Estimated by a model fitted to DFT

cubic Y2O3 (space group Ia-3), Sn on Y's site next to interstitial Cl by ML-predicted HSE06 -> complex binding energy for Sn$_{Y}^{1+}$ + Cl$_{i}^{1-}$ → (Sn$_{Y}$-Cl$_{i}$)$^{0}$ (isolated defects minus complex) 0.67 eV
4H-SiC, Be-Mg pair (Be$_{Si}$–Mg$_{C}$) by ML-predicted HSE06 -> complex binding energy for Be$_{Si}^{1-}$ + Mg$_{C}^{2+}$ → (Be$_{Si}$-Mg$_{C}$)$^{1+}$ (isolated defects minus complex) 3.36 eV
α-quartz SiO$_{2}$ (space group P3$_{2}$21), Na-Sn pair (Na$_{Si}$–Sn$_{Si}$) by ML-predicted HSE06 (remark: shallow levels aren't counted) -> E(3-/2-) - E$_{VBM}$ 4.12 eV
baddeleyite-type HfO$_{2}$, Mg-Mn pair (Mg$_{Hf}$–Mn$_{i}$) by estimated HSE06 (remark: shallow levels aren't counted) -> E(0/1+) - E$_{VBM}$ 2.63 eV
beta-Ga$_{2}$O$_{3}$, Be-Ta pair (Be$_{Ga}$–Ta$_{Ga}$) by ML-HSE06 (remark: shallow levels aren't counted) -> E$_{CBM}$ - E(1+/2+) 3.83 eV
2H-AlN, Li-Mn pair (Li$_{Al}$–Mn$_{i}$) by ML-HSE06 -> complex binding energy for Li$_{Al}^{2-}$ + Mn$_{i}^{0}$ → (Li$_{Al}$-Mn$_{i}$)$^{2-}$ (isolated defects minus complex) 0.7 eV
β-Si$_{3}$N$_{4}$ (space group P6$_{3}$/m), Ga-Si pair (Ga$_{Si}$–Si$_{N}$) by ML-estimated HSE06 -> complex binding energy for Ga$_{Si}^{1-}$ + Si$_{N}^{1-}$ → (Ga$_{Si}$-Si$_{N}$)$^{2-}$ (isolated defects minus complex) -0.48 eV
HfSiO$_{4}$ (space group I4$_{1}$/amd), Ag-C pair (Ag$_{Hf}$–C$_{Si}$) by estimated HSE06 -> complex binding energy for Ag$_{Hf}^{1-}$ + C$_{Si}^{1+}$ → (Ag$_{Hf}$-C$_{Si}$)$^{0}$ (isolated defects minus complex) 1.26 eV